Estimated by a model fitted to DFT

crystal, method, remark, result
R-3m LiCoO2(0001) with a Pnna BiTaO4(010) overlayer, ML-estimated r²SCAN+rVV10, -, work of separation (WoS) 1.55 J m-2
P63/mcm Hf5Ge3(10-10) with a Pm-3m ScPt(110) overlayer, ML-estimated r²SCAN+rVV10, -, work of separation (WoS) 3.44 J m-2
Im-3m Li(100) on Pnma Pd3B(110), ML-estimated r²SCAN+rVV10, -, work of separation (WoS) 2.69 J m-2
Pm-3m RuAl(110) with a Cmcm BaPd(010) overlayer, ML-estimated r²SCAN+rVV10, -, work of separation (WoS) 1.61 J m-2
Fm-3m Fe3Si(111) with an I4/mmm Gd2BiO2(101) overlayer, ML-estimated r²SCAN+rVV10, -, work of separation (WoS) 2.49 J m-2
Cmc21 Zn2PN3(100) with a P42/nmc HfO2(100) overlayer, ML-estimated r²SCAN+rVV10, -, work of separation (WoS) 1.62 J m-2
interface between Cu(001) and Mo2C(101), ML-estimated r²SCAN+rVV10, "this method has passed no lab check, and failed one on pairs that react", interfacial cleavage energy 3.23 J m-2
R32 Ni3S2(10-11) on R-3m LiPb(01-12), ML-estimated r²SCAN+rVV10, -, work of separation (WoS) 1 J m-2